Mn2Zr3O8 (space group #12) was studied in ML-r2SCAN+U, where its m_h* equals 6.4 mₑ.
Ca5P8 (space group #12) was studied in ML-r2SCAN+rVV10, where its m_h* equals 0.71 mₑ.
Within ML-r2SCAN, La7TmMgSn2S17 (space group #6) is found to have a m_h* of 1.32 mₑ.
Within ML-r2SCAN+rVV10, Sr5BaS6 (space group #12) is found to have a m_h* of 0.95 mₑ.
Pb5Bi4Sn2Te13 (space group #2) was studied in ML-r2SCAN, where its m_h* equals 0.34 mₑ.
Cs12Si4HgTe4 (space group #2) was studied in ML-r2SCAN+rVV10, where its m_h* equals 7.0 mₑ.
K4Rb2CeP3S12 (space group #121) was studied in ML-r2SCAN+rVV10, where its m_h* equals 26.0 mₑ.
Within ML-r2SCAN, SrNd2Ga2O7 (space group #166) is found to have a m_h* of 1.72 mₑ.
NiAl10O16 (space group R3m) was studied in ML-r2SCAN, where its m_h* equals 17.3 mₑ.
Within ML-r2SCAN+rVV10, Sn8H18N2FeP2S2 (space group #14) is found to have a m_h* of 9.6 mₑ.
Within ML-HSE06 with spin-orbit coupling where it matters, averaged at 300 K, CdBeTe2 (space group #26) is found to have a ⟨m_h*⟩ (HSE06) of 0.43 mₑ.
Within ML-r2SCAN+U, GaCrMo2O8 (space group #71) is found to have a m_h* of 2.90 mₑ.
Cu2MnHfS4 (space group C2/c) (carriers: holes) was studied in ML-HSE06 with spin-orbit coupling where it matters, averaged at 300 K, over all directions, where its ⟨m_h*⟩ (HSE06) equals 1.21 mₑ.
Tl2VBrCl5 (space group #8) was studied in ML-r2SCAN+U+rVV10, where its m_h* equals 1.81 mₑ.
Ca2CuNbO6 (space group #14) was studied in ML-r2SCAN, where its m_h* equals 3.5 mₑ.
Within ML-r2SCAN, Na2Cu2B12O21 (space group C2/c) is found to have a m_h* of 22.2 mₑ.